This document contains no calculations or measurements, only machine-learned estimates of what each named method would give. Some random noise has been added.

Note that the estimated DFT-HSE06 complex binding energy (positive means attraction) for neutral pair from neutral constituents for an As–Ta defect pair (As_N–Ta_B) in h-boron nitride is 1.82 eV.
Within estimated DFT-HSE06, the E_bind for neutral pair from neutral constituents (energy released on pairing) for Zr on Ge's site next to interstitial B in alpha-quartz GeO2 (P3121) comes to about 2.27 eV.
Estimated E_bind (neutral pair from neutral constituents, positive if bound) for the N(i)-Re(Ti) complex in rutile (TiO2) (estimated DFT-HSE06): about 1.5 eV.
The estimated DFT-HSE06 functional places the binding energy (positive if they attract) (between neutral defects) for P on O's site next to interstitial Cl in anatase TiO2 (I41/amd) at 2.4 eV.
With estimated DFT-HSE06, the binding energy (neutral pair relative to its separate neutral parts, positive if bound) for one chlorine atom in place of a host Se atom as a nearest neighbour of one copper atom in place of a host Mo atom in 1L-MoSe2 is 2.4 eV.
The predicted neutral-pair binding energy for a pair of adjacent defects in 1L-WSe2 comprising a vacant Se site and an extra nickel atom on the monolayer, using estimated DFT-HSE06, is about 2.63 eV.
Estimated DFT-HSE06 predicts the E$_{bind}$ for neutral pair from neutral constituents (isolated defects minus complex) for interstitial O next to interstitial Zr in HfSiO4 (I41/amd) to be 5.8 eV.
With exchange and correlation described by estimated DFT-HSE06, the E<sub>bind</sub> (isolated defects minus complex) for neutral pair from neutral constituents for the complex formed by cadmium replacing gallium and antimony replacing phosphorus (Cd<sub>Ga</sub>–Sb<sub>P</sub>) in GaP is 1.0 eV.
We report the estimated DFT-HSE06 pair binding energy for one chromium atom in place of a host W atom adjacent to the Te_Se substitutional defect in 1L-WSe2 (remark: all defects neutral) as about 0.5 eV.
In the estimated DFT-HSE06 description of a pair of adjacent defects in 1L-MoTe2 comprising tungsten substituting for Te and a single ruthenium adatom, the binding energy (neutral pair relative to its separate neutral parts, positive if bound) is about 1.56 eV.
For an extra nickel atom on the monolayer adjacent to platinum on the Mo sublattice in 1L-MoS2, the neutral-state binding energy at the estimated DFT-HSE06 level of theory is 2.44 eV.
The estimated DFT-HSE06 result for the complex binding energy (positive = bound) for neutral pair from neutral constituents of the C-Cd pair (C$_{\mathrm{i}}$–Cd$_{\mathrm{C}}$) in diamond (carbon) is 3.1 eV.
We report the estimated DFT-HSE06 binding energy of the complex for neutral defects (isolated defects minus complex) for the Pd_B–C_i pair in zincblende BAs as 1.59 eV.
The binding energy (positive if they attract) (between neutral defects) for a palladium interstitial defect neighboring a sulfur-on-carbon substitution in zinc-blende silicon carbide, according to estimated DFT-HSE06, is 1.6 eV.
If estimated DFT-HSE06 is used for the Na_{i}–Sr_{Sn} pair in α-SnO, the resulting binding energy (positive if they attract) (between neutral defects) is about 0.7 eV.
Checked the estimated DFT-HSE06 binding energy for neutral pair from neutral constituents (positive means attraction) for the Li_Ga–Au_Ga complex in beta-Ga2O3 and got 1.4 eV.
This section concerns a nearest-neighbor Ni_i–P_O pair in rock-salt MgO, whose binding energy (positive if they attract) (between neutral defects) in estimated DFT-HSE06 is 4.65 eV.
